Estimates, from a fitted model

For each compound: ML-estimated average atomic volume [Å^3]; ML-estimated melting point [K]; ML-estimated Debye characteristic temperature [K]
Cs5In3S7 (C2/m), 34.0, 1144, 160
Nb3S5, 17.95, 1683, 350
B3Ba4KN6, 18.72, 1399, 270
PrAs2Si2, 21.8, 1524, 330
Na8Mg3In3F23, 12.70, 1202, 390
Er4Sb7S, 25.7, 1513, 210
FNa2O3V, 13.55, 1072, 410
CoF6Ge, 12.22, 924, 390
As2Na2Sn, 26.3, 898, 230
CuO8ScSe2 (C2/c), 13.02, 1102, 370
Rb9Y3Ge4, 41.4, 945, 150
Br2CeF2O6, 15.35, 596, 230
Mo3S10N2, 21.6, 760, 230
Ca2H2O5Ti, 11.72, 1362, 470
Ca3B3Pb2ClO9, 14.24, 1450, 330
N2O2S2Sn, 18.61, 575, 210